Estimates, from a fitted model

# ML-estimated band gap [eV]; ML-estimated highest optical phonon frequency [cm⁻¹]
NiP2SeO7: 3.89 1187
Mn₀.₈Mg₀.₂Cl₂: 5.12 328
DySBr₀.₀₈Cl₀.₉₂ (No. 14): 3.33 331
Cu₀.₈₅In₀.₁₅Br: 2.15 212
Na₂TeWO₆ (No. 14): 3.84 928
Ba₀.₉₆Sr₀.₀₄PdTeO₆: 2.06 678
Rb₆CrSb₄SeBr₁₉: 1.73 241
Na₂O₄SiSr (No. 121): 5.59 907